Values estimated by a neural network for real and hypothetical materials

orthorhombic AgIn3 [Cmcm]
functional: ML-r2SCAN
electronic DOS g(EF): 0.37 per eV per atom

Sc6MnGa5 [P-43m]
functional: ML-r2SCAN
electronic DOS g(EF): 0.55 per eV per atom